These calculated values have been blurred a little, so none is exact

We ran approximate HSE06 on the C_O-Sr_Zr pair in monoclinic ZrO2 (P21/c) and found that its -1/-2 thermodynamic level (from VBM) is 3.5 eV.
When a single O vacancy in the first coordination shell of interstitial H in HfZrO4 (Pc) (an ordered alloy) is calculated with approximate HSE06 (remark: the atom fills the vacancy), the transition level above valence band (+3/+1) is 2.31 eV.
We ran approximate HSE06 on the silicon vacancy beside a B_Si substitution in 3C-SiC (remark: B_Si–v_Si(0) can rearrange into a lower defect; B_Si–v_Si can rearrange into a lower defect; v_Si can rearrange into a lower defect) and found that its binding energy with the Fermi level at mid-gap is 0.24 eV.
We ran approximate r2SCAN on S in interstitial configuration, q = 0 in wurtzite AlN and found that its hopping barrier for long-range diffusion (in all three dimensions) is 1.5 eV.
We ran approximate HSE06 on carbon replacing an oxygen atom next to titanium replacing a hafnium atom in monoclinic HfO2 and found that its fixed-charge binding energy (q = +2) is 1.91 eV.
When a single O interstitial paired with Hf at a site normally held by Si at nearest-neighbour distance in α-quartz SiO2 (P3221) is calculated with approximate HSE06, the transition level above valence band (0/-1) is 3.1 eV.
We ran approximate r2SCAN on interstitial Ar in charge state 0 in θ-Al2O3 and found that its energy barrier for diffusion (excluding formation) (along [0 1 0]) is 0.27 eV.
We ran approximate HSE06 on Mn at a Ga site next to a Sc_Ga substitution in wurtzite GaN and found that its binding energy (positive if they attract) (Mn_Ga(0) + Sc_Ga(0) → Mn_Ga–Sc_Ga(0)) is 0.24 eV.